1. interface between crystalline NiY and amorphous HfO2, with 4.5 interfacial O atoms per nm²: ML-r²SCAN (remark: a learned potential made the glass; this method failed a lab check) effective work function 3.47 eV
2. a-La0.49B0.43Zr0.08Ox: ML-r2SCAN+rVV10 (remark: a learned potential made the glass) tensile modulus 76 GPa
3. a-NbBOx (Nb:B = 78:22): ML-r2SCAN+rVV10 (remark: a learned potential made the glass) mass density (ρ) 3.81 g/cm3
4. FeCaNaSi2B [Fmmm, No. 69]: ML-r²SCAN (remark: without LO-TO splitting) maximum zone-center phonon frequency (no LO-TO splitting) 764 cm^-1
5. VH2(111) grown on YTaO4(11-1): ML-r2SCAN+rVV10 (remark: this method failed a lab check) ideal work of separation (W_sep) 0.93 J/m^2
6. Pt4Cu3Ga [I4/mmm], (105) surface: ML-RPBE N adsorption energy (RPBE) 0.86 eV
7. MnN2H6I2 [C2/m, No. 12], N antisite on the I site (N(I)): ML-r2SCAN with HSE06 band edges (remark: further charges may be stable) ε(+1/0) − E_v 0.91 eV
8. Ti2O3(0001) contact on SrBiO3(10-1): ML-r2SCAN+rVV10 with HSE06 band edges (remark: this method failed a lab check) Schottky barrier height for electrons -0.04 eV
9. AlSb3Te6 [R-3m, No. 166], one antimony and one aluminum atom with their lattice sites swapped, charge: 0: ML-r2SCAN+rVV10 defect formation energy E_form of a closely spaced antisite pair 0.05 eV
10. Hf [P6_3/mmc, No. 194], dilute solid solution of copper: ML-r²SCAN enthalpy of dissolution of the solute from its elemental form 0.66 eV
11. amorphous SiO2/HfO2 interface modified by an oxide layer of 75 at.% Ag and 25 at.% Al on a cation basis: ML-r²SCAN (remark: a learned potential made the glass; this method failed a lab check; the HfO2 is largely crystalline) V_t shift -0.799 V
12. VO_x-inserted amorphous SiO2/HfO2 at a cation dose of 3.6×10¹⁴ cm⁻²: ML-r²SCAN (remark: a learned potential made the glass; this method failed a lab check; the HfO2 is largely crystalline) V_t shift -0.233 V